Machine-learning estimates, not calculations

YPt2(100)/Cu3TaSe4(110) / surrogate r²SCAN+rVV10 (remark: this method failed a lab check: work of separation) / work of separation W_sep 1.72 J/m^2
Ag3PO4(110)/ScNiBi(110) / surrogate r²SCAN+rVV10 / work of separation W_sep 1.98 J/m^2